These calculated values have been blurred a little, so none is exact

A-type La2O3, nearest-neighbor pair of substitutional Sr on the La sublattice and N at an O site
functional: approximate HSE06
fixed-charge binding energy for N_O(0) + Sr_La(-1) → N_O–Sr_La(-1): 0.01 eV

polar orthorhombic HfO2, complex of C on the O site and a N atom occupying an O site
functional: approximate HSE06
+3/+1 ionization level above the VBM: 2.51 eV

wurtzite ZnO [P63mc], Cl_O substitution next to a vacant Zn site
functional: approximate HSE06
Fermi-level-dependent binding energy at the conduction band's bottom: 1.77 eV

α-Al2O3, Ge on the Al site beside Ca replacing an Al atom
functional: approximate HSE06
transition level above valence band (0/-2): 6.34 eV

HfSiO4 [I41/amd], nearest-neighbor pair of Ti at a Hf site and F substituting for O
functional: approximate HSE06
binding energy of the complex formed via F_O(0) + Ti_Hf(-1) → F_O–Ti_Hf(-1): 1.5 eV

β-Ga2O3, Mg on the Ga sublattice and F on the O sublattice on neighbouring sites
functional: approximate HSE06
energy lowering upon pairing, F_O(+1) + Mg_Ga(-1) → F_O–Mg_Ga(0): 0.93 eV

3C-SiC, As on Si moving with a neighbouring V_Si carrying total charge +1
functional: approximate r2SCAN
remark: In r2SCAN the search met a form with two or more host atoms on other elements' sites, 2.7 eV under the path's top; The program warned of excitonic_instability at the lowest form or on the highest hop, so an electronic state may not be the lowest; At the highest saddle the closed shell isn't the lowest electronic state; If the spin changes on the way, to 2 unpaired electrons, the barrier in r2SCAN could be as low as 5.59 eV; If the spin changes on the way, to 2 unpaired electrons, the barrier in HSE06 could be as low as 6.25 eV
hopping barrier for long-range diffusion (in all three dimensions): 6.28 eV

monoclinic ZrO2, one Nb atom in place of a host Zr atom immediately neighbouring one Y atom in place of a host Zr atom
functional: approximate HSE06
binding energy (positive if they attract) (Nb_Zr(-1) + Y_Zr(-1) → Nb_Zr–Y_Zr(-2)): -0.07 eV

zinc-blende CdTe, empty Te lattice site adjacent to the P_Te substitutional defect
functional: approximate HSE06
reaction energy gain for P_Te(-1) + v_Te(+2) → P_Te–v_Te(+1): 0.65 eV

C [Fd-3m], Be_C-V_C complex
functional: approximate HSE06
complex binding energy, Be_C(-1) + v_C(0) → Be_C–v_C(-1): 4.33 eV

BN [F-43m], complex of the N monovacancy and C occupying one N site at nearest-neighbour separation
functional: approximate HSE06
remark: C_N–v_N can rearrange into a lower defect; v_N can rearrange into a lower defect
binding energy of the +2 complex: 2.06 eV

wurtzite AlN, Ca_Al substitution next to a vacancy on the nitrogen site
functional: approximate HSE06
thermodynamic 0/-1 level above the valence band: 4.58 eV